# Output of a DFT surrogate (not simulated directly)

Calculations on La3CeO4Cl4 (space group Pmm2) with ML-HSE06 hybrid DFT yield an estimated band gap Eg of 3.5 eV. Calculations on ordered SrAgBr2.25Cl0.75 (space group P31m) with an ML model of an optimally tuned hybrid with spin-orbit coupling yield an estimated band gap Eg of 4.9 eV. With ML-PBE0, we obtain for Dy2Te5O13 (space group P-1) (remark: 4f levels left out) an estimated band gap Eg of 5.0 eV. Calculations on CuInHfS4 (space group Imma) with ML-HSE06 hybrid DFT yield an estimated band gap Eg of 1.2 eV. Calculations on La5NiRe3O16 (space group P-1) with ML-HSE06 hybrid DFT yield an estimated band gap Eg of 1.4 eV. With ML-HSE06 hybrid DFT, we obtain for SrAl2Se2O2 (space group P-1) an estimated band gap Eg of 4.2 eV. With ML-HSE06 hybrid DFT, we obtain for Eu2MnP2 (space group Ibam) an estimated band gap Eg of 0.2 eV. Calculations on NbV3O8 (space group Cmmm) with ML-HSE06 hybrid DFT yield an estimated band gap Eg of 1.5 eV. Calculations on LiBeN2H5F4 (space group R3m) with ML-HSE06 hybrid DFT yield an estimated band gap Eg of 7.6 eV. Calculations on Al6WO12 (space group R-3) with ML-HSE06 hybrid DFT yield an estimated band gap Eg of 4.4 eV. Calculations on LaSb3Se6 (space group P2_1/m) with ML-G0W0 with spin-orbit coupling yield an estimated band gap Eg of 1.1 eV. With ML-HSE06 hybrid DFT, we obtain for RbMoSbO6 (space group Cm) an estimated band gap Eg of 3.8 eV.